Machine-learning estimates, not calculations

compound & symmetry & case & functional & result \\
\hline
crystalline InGaZnO4, with Ga and Zn ordered in rows & - & nearest-neighbour configuration of Ta occupying one Ga site and a single Sr atom replacing Zn & ML-predicted HSE06 & binding energy in the neutral charge state 0.14 eV \\
rutile TiO2 & P42/mnm & Ba atom occupying a Ti site next to interstitial Cl & ML-HSE06 & pair binding energy at total charge +1 0.53 eV \\